A fitted model's guesses (not first-principles results).

When the BaIrZn2 (131) surface [Cmcm] is calculated with ML-r2SCAN, the electron work function is 3.1 eV.

We ran ML-r2SCAN on PdCoO2 deposited on AlGaSb2 (001) and found that its areal energy density of the interface is -3.6 J/m2.